Properties predicted by machine learning for materials that may not exist:

## rhombohedral GaRuO2 (R-3m)
ML-r2SCAN results
resistivity times mean free path along worst axis: 163 ×10⁻¹⁶ Ω m²

## tetragonal LiMgPS4 (I-4), neutral S monovacancy
ML-r2SCAN+rVV10 results
change of the net moment by a vacancy: 0.001 μB

## orthorhombic Ba2CdP2 (Cmc21)
ML-DD-r2SCANH with spin-orbit coupling results
excess of the least direct gap over the band gap by DD-r2SCANH: 0.003 eV

## orthorhombic Ni3P2 (Ibam)
ML-r2SCAN results
Young's modulus: 184 GPa

## a-Ta0.88Bi0.07Pb0.05O2.35
ML-r2SCAN+rVV10 results
remark: a learned potential made the glass
mean coordination of the cations: 5.69

## Bi2GeO5(100) grown on Zr3GeO8(001)
ML-r2SCAN+rVV10 results
interface dipole: -0.35 eV

## orthorhombic Ni4Ta2O9 (Pbcn)
ML-r2SCAN+U results
vibrational free energy (100 K): 65.4 meV/atom

## monoclinic AgMgNiF6 (C2/c), (1 1 0)-oriented surface
ML-r2SCAN+U results
predicted gap at face: 0.45 eV

## monoclinic Na2TlYCl6 (Cc)
ML-r2SCAN+rVV10 results
electron density of states mass: 3.2 m_e

## Nb(110)/HfSi(111)
ML-r2SCAN+rVV10 results
spacing: 1.54 Å

## monoclinic Ba5CaLa2Fe4O15 (Cc)
ML-r2SCAN+U results
largest atomic moment: 3.77 μB

## triclinic ScPSe3S (P1)
ML-r2SCAN+rVV10 and r2SCAN results
size of hydrostatic d: 3.33 pC/N

## monoclinic C6H8AuN3 (C2/m)
ML-r2SCAN+rVV10 results
density: 2.82 g/cm³

## triclinic Li12BSeS6 (P1)
ML-rev-vdW-DF2 results
predicted least direct gap: 1.28 eV

## tetragonal Y4Zr2Zn3 (I4/mmm)
ML-r2SCAN results
reflectance (550 nm): 51.9 %

## monoclinic Ag2HgTiSe2S2 (C2)
ML-r2SCAN results
largest shear d: 37 pC/N